Estimates for ideal, clean interfaces

{"compound": "Y (0001) bonded to Mo2C (110)", "method": "ML-estimated r2SCAN+rVV10", "remark": "this method has passed no lab check, and failed one on pairs that react", "work of interfacial separation per unit area [J/m²]": 3.62}
{"compound": "Li (110) bonded to MgO (001)", "method": "ML-estimated r2SCAN+rVV10", "remark": "this method failed a lab check: a work of adhesion's change between two substrates", "work of interfacial separation per unit area [J/m²]": 0.76}
{"compound": "rhombohedral TlBiTe2 (0001) grown on orthorhombic La3TaO7 (110)", "method": "ML-estimated r2SCAN+rVV10", "interface separation energy [J/m²]": 0.84}
{"compound": "C15 YRh2 (110) grown on fluorite-type NiSi2 (110)", "method": "ML-estimated r2SCAN+rVV10", "interface separation energy [J/m²]": 3.63}
{"compound": "orthorhombic Ti6Ge5 (110) grown on rhombohedral Sr2NI (10-14)", "method": "ML-estimated r2SCAN+rVV10", "remark": "this method failed a lab check: work of separation", "interface separation energy [J/m²]": 1.49}
{"compound": "rhombohedral NaYS2 (10-14) grown on monoclinic ZrO2 (111)", "method": "ML-estimated r2SCAN+rVV10", "interface separation energy [J/m²]": 0.84}
{"compound": "CuPd (110) bonded to KTaO3 (110)", "method": "ML-estimated r2SCAN+rVV10", "remark": "this method failed a lab check: a work of adhesion's change between two substrates", "work of interfacial separation per unit area [J/m²]": 0.9}
{"compound": "hexagonal Co (10-10) grown on cubic ZrMo2 (110)", "method": "ML-estimated r2SCAN+rVV10", "interface separation energy [J/m²]": 4.41}
{"compound": "CrB-type NiB (111) grown on hexagonal Hf5Si3 (10-10)", "method": "ML-estimated r2SCAN+rVV10", "interface separation energy [J/m²]": 4.2}
{"compound": "CsCl-type PrCd (100) grown on orthorhombic Gd3NbO7 (010)", "method": "ML-estimated r2SCAN+rVV10", "remark": "this method failed a lab check: work of separation", "interface separation energy [J/m²]": 1.74}
{"compound": "β-Mo2N (001) grown on tetragonal K2UO4 (001)", "method": "ML-estimated r2SCAN+rVV10", "remark": "this method failed a lab check: work of separation", "interface separation energy [J/m²]": 0.96}
{"compound": "Pnma MoGe2(101) on Pm-3n V3Ge(100)", "method": "ML-estimated r2SCAN+rVV10", "interface separation energy [J/m²]": 3.75}